Compound	Theory	Remark	Electron tunneling barrier [eV]
a-Ti0.6Hf0.4O2 gate dielectric on single-layer MoS2	ML-r²SCAN with hybrid band edges	a learned potential made the glass; this method failed a lab check	0.94
a-Zn0.8Si0.2O1.2 gate dielectric on GaN	ML-r²SCAN with hybrid band edges	a learned potential made the glass; this method failed a lab check	0.43
a-Si0.6Al0.4O0.72N0.72 gate dielectric on Si	ML-r²SCAN with hybrid band edges	a learned potential made the glass; this method failed a lab check	1.77
a-Ba0.6Ti0.4O1.4 gate dielectric on 4H-SiC	ML-r²SCAN with hybrid band edges	a learned potential made the glass; this method failed a lab check	0.32
a-Mg0.8Nb0.2O1.11N0.12 gate dielectric on single-layer WSe2	ML-r²SCAN with hybrid band edges	a learned potential made the glass; this method failed a lab check	1.99
a-Zr0.6Sn0.4O2 gate dielectric on Ge7Sn	ML-r²SCAN with hybrid band edges	a learned potential made the glass; this method failed a lab check	1.54
a-Ga2Ti2O7 gate dielectric on Si	ML-r²SCAN with hybrid band edges	a learned potential made the glass; this method failed a lab check	0.34
amorphous La0.6Mg0.4O1.3 on monolayer MoSe2	ML-r²SCAN with hybrid band edges	a learned potential made the glass; this method failed a lab check	3.25
a-Zr0.9Nb0.1O1.49N0.37 gate dielectric on 4H-SiC	ML-r²SCAN with hybrid band edges	a learned potential made the glass; this method failed a lab check	-0.36
amorphous Zn0.6Sc0.4O1.2 on SiGe3	ML-r²SCAN with hybrid band edges	a learned potential made the glass; this method failed a lab check	1.03
a-Ca2Ta2O7 gate dielectric on GaN	ML-r²SCAN with hybrid band edges	a learned potential made the glass; this method failed a lab check	1.82
a-SrTiO3 gate dielectric on GaN	ML-r²SCAN with hybrid band edges	a learned potential made the glass; this method failed a lab check	1.69